Estimates, from a fitted model

# ML-estimated formation enthalpy [eV/atom]; ML-estimated linear thermal expansion coefficient [10⁻⁶/K]
Ti3F is -1.32, 11.2
SAs2 is -0.13, 28.4
Al2HgO4 is -2.58, 6.9
Co2Sm2Si is -0.49, 10.6
CuH6SeO7 is -0.96, 17.8
Ti3BTe3N3 is -1.09, 12.4
CsFeO2 is -1.79, 14.6
Cd0.63Sr0.37F2 is -3.07, 17.8
La3Co4Sb13 is -0.50, 12.6
Ca3TaF11 is -3.94, 15.9
La10NiZn7 is -0.32, 14.7
Ia-3d Mn3Al2(GeO4)3 is -2.43, 6.3
RhAsO4 is -1.19, 6.5
LiNdF4 is -4.04, 13.9
Al2Fe4Si4O15 is -2.68, 5.5
GdO2 is -3.28, 10.8
CoSO3 is -1.35, 12.3
Ti5In4 is -0.25, 12.0
CeZr2O6 is -3.73, 7.3
GaTl is 0.00, 28.6
Sc12Si7 is -0.92, 11.6
Br3Hg4Se2 is -0.47, 37.7
Fd-3m LiCd2O4 is -1.13, 16.2
AsIr2 is -0.15, 7.3
Mg(TmH4)2 is -0.50, 14.0
WZr2 is -0.04, 6.6
KSe is -1.10, 32.3
BaGe3S7 is -0.88, 11.2
ScBr3 is -1.99, 23.6
NaTlI4 (Pnna, orthorhombic) is -0.69, 37.0
KAu13 is -0.04, 15.9
EuBr3 is -2.03, 23.7